Estimates, from a fitted model

compound | ML-estimated phonon thermal conductivity [W m⁻¹ K⁻¹]
Mg₁.₂Zn₁.₈Bi₀.₄₉As₁.₅Se₀.₀₁ is 1.5
K₃AgPd₂.₉₁Ti₀.₀₉Se₈ is 0.9
Eu₀.₉₅₀₄Sr₀.₀₀₉₆Fe₄Sb₁₁.₉₄ is 1.7
Ta₉Ag₂Se₁₁ is 3.1
GeBS3 is 4.6